Surrogate-model predictions

Within surrogate r2SCAN+rVV10, the calcium peroxide (001)/AgScO₂(0001) interface is found to have a W_sep of 0.87 J/m².
Within surrogate r2SCAN+rVV10, Pnnm Pd2B(101) on I4/mcm Pt3Ge(112) is found to have a W_sep of 3.26 J/m².
Fe(110) on LaGaO3(010) (orthorhombic perovskite structure) was studied in surrogate r2SCAN+rVV10 (remark: this method failed a lab check: a work of adhesion's change between two substrates), where its W_sep equals 2.29 J/m².
Within surrogate r2SCAN+rVV10, Fm-3m RbF(100) on Cmcm Sr2Ta2O7(010) is found to have a W_sep of 0.65 J/m².
P42/ncm AuI(001) on Pca21 ZrO2(110) was studied in surrogate r2SCAN+rVV10, where its W_sep equals 0.4 J/m².
Within surrogate r2SCAN+rVV10, the yttrium monosilicide (111) (CrB type)–silver(001) interface (remark: this method has passed no lab check, and failed one on pairs that react) is found to have a W_sep of 1.84 J/m².
the CoGa(110)/boron arsenide (110) interface was studied in surrogate r2SCAN+rVV10 (remark: this method failed a lab check: work of separation), where its W_sep equals 1.84 J/m².
Within surrogate r2SCAN+rVV10, the titanium carbide (100)/ZrRh₃(110) interface is found to have a W_sep of 3.49 J/m².